However they are worded, all statements below give machine-learned estimates of the named method's results, not calculations or measurements. Some random noise has been added.

Estimated relaxed adhesion energy (work per area to split the interface, minimized over which surface keeps the impurity) for an interface holding Ti at a coverage of 0.43 ML between Bi(0001) and Ti-ended 211 MAX-type Ti2AlN(0001) (remark: this method has passed no lab check, and failed one on pairs that react) (surrogate r2SCAN+rVV10): 2.8 J/m2.
Going by surrogate r2SCAN+rVV10, the work of adhesion (energy per area to part the interface into relaxed surfaces, leaving the impurity where the energy is lower) for the Mo(110)/rhombohedral perovskite-type LaAlO3(10-14) interface after the addition of Ti at 1/2 monolayer coverage (remark: this method failed a lab check: a work of adhesion's change between two substrates) should be 2.2 J/m2.
Surrogate r2SCAN | Co at an interstitial site where NbAu2 (relaxed from COD 1510446) meets Si(001) (remark: an idealized interface) | segregation energy per atom (most stable interface position minus a position inside the semiconductor) | -1.15 eV
Within surrogate r2SCAN, the segregation energy (negative when the best interface site is more stable than a site inside the semiconductor) for a single Au interstitial at the SiGe(110) face beneath a layer of Nb3Ge (remark: an idealized interface) comes to -3.0 eV.
Question: For a pair of adjacent defects in SiC (P63mc) comprising the Mo-on-Si substitution and Se occupying one C site, what is the pair binding strength (energy by which the neutral pair lies below its separate neutral constituents) in surrogate HSE06? Answer: about 2.95 eV.
In surrogate r2SCAN, the interface segregation energy associated with a substitutional Sb atom located at the SiGe(001)/Sr (fcc) boundary (remark: an idealized interface) is about -2.6 eV.
For a single In atom replacing Ge as a nearest neighbour of substitutional Cr on the Ge site in germanium, the neutral-state binding energy expected from surrogate HSE06 is about 0.0 eV.
